{"formula": "Cl2Na8O3", "sg": "C2/m, no. 12", "xc": "ML-DFT-r2SCAN", "r2SCAN band gap without spin-orbit coupling [eV]": 2.1}
{"formula": "H8N2O15Ti7", "sg": "C2/c, no. 15", "xc": "ML-DFT-r2SCAN", "r2SCAN band gap without spin-orbit coupling [eV]": 3.1}
{"formula": "Br4CCa4N4Si", "sg": "R3m, no. 160", "xc": "ML-DFT-r2SCAN", "r2SCAN band gap without spin-orbit coupling [eV]": 4.3}
{"formula": "Br6Cs2GaNa", "sg": "R32, no. 155", "xc": "ML-DFT-r2SCAN", "r2SCAN band gap without spin-orbit coupling [eV]": 2.9}
{"formula": "Ba5Br6O4Si", "sg": "C2/c, no. 15", "xc": "ML-DFT-r2SCAN", "r2SCAN band gap without spin-orbit coupling [eV]": 5.1}
{"formula": "AsLi3O4", "sg": "I-42m, no. 121", "xc": "ML-DFT-r2SCAN", "r2SCAN band gap without spin-orbit coupling [eV]": 5.3}
{"formula": "Ca5N5Nb", "sg": "Cm, no. 8", "xc": "ML-DFT-r2SCAN", "r2SCAN band gap without spin-orbit coupling [eV]": 1.5}
{"formula": "Bi4NiS7", "sg": "C2/m, no. 12", "xc": "ML-DFT-r2SCAN", "r2SCAN band gap without spin-orbit coupling [eV]": 0.9}
{"formula": "Zn4O(AsO4)2", "sg": "P21/c", "xc": "ML-DFT-r2SCAN", "r2SCAN band gap without spin-orbit coupling [eV]": 2.4}
{"formula": "Cr4Se4I3Br", "sg": "P3m1", "xc": "ML-DFT-r2SCAN", "r2SCAN band gap without spin-orbit coupling [eV]": 0.7}
{"formula": "C8H7NO3", "sg": "Pc, no. 7", "xc": "ML-DFT-r2SCAN", "r2SCAN band gap without spin-orbit coupling [eV]": 2.8}
{"formula": "Br12O6RbSbU3", "sg": "Cm, no. 8", "xc": "ML-DFT-r2SCAN", "r2SCAN band gap without spin-orbit coupling [eV]": 1.4}